Estimates for ideal, clean interfaces

[surrogate r²SCAN+rVV10] ScGe(010) [Cmcm]/CuAl(001) [C2/m] interface: separation work = 2.43 J m-2
[surrogate r²SCAN+rVV10] Sb2Te(0001) [P-3m1]/Nb5Te4(100) [I4/m] interface: separation work = 0.2 J m-2
[surrogate r²SCAN+rVV10] Ni2In3(10-10) [P-3m1]/ZrO2(100) [P42/nmc] interface (remark: this method failed a lab check: work of separation): separation work = 1.17 J m-2
[surrogate r²SCAN+rVV10] CdSe(10-10) [P63mc]/RbTbSe2(10-14) [R-3m] interface: separation work = 0.46 J m-2
[surrogate r²SCAN+rVV10] YbIn(110) [Pm-3m]/AgAlS2(101) [I-42d] interface (remark: this method failed a lab check: work of separation): separation work = 1.78 J m-2
[surrogate r²SCAN+rVV10] ScPt(110) [Pm-3m]/RbLaSe2(11-20) [R-3m] interface (remark: this method failed a lab check: work of separation): separation work = 0.9 J m-2
[surrogate r²SCAN+rVV10] RhTe(10-10) [P63/mmc]/AlAs(110) [F-43m] interface (remark: this method failed a lab check: work of separation): separation work = 1.06 J m-2
[surrogate r²SCAN+rVV10] TiRu(111) [Pm-3m]/Ta2Si(112) [I4/mcm] interface: separation work = 4.43 J m-2
[surrogate r²SCAN+rVV10] LuPd(110) [Pm-3m]/YZn(111) [Pm-3m] interface: separation work = 2.23 J m-2
[surrogate r²SCAN+rVV10] TaNi2(001) [I4/mmm]/NiSi2(110) [Fm-3m] interface: separation work = 4.07 J m-2
[surrogate r²SCAN+rVV10] LaRu2(110) [Fd-3m]/HgCdTe2(112) [P-4m2] [zincblende (110)] interface (remark: this method failed a lab check: work of separation): separation work = 1.97 J m-2
[surrogate r²SCAN+rVV10] TiB2(0001) [P6/mmm]/MgB7(001) [Imma] interface (remark: this method failed a lab check: work of separation): separation work = 4.44 J m-2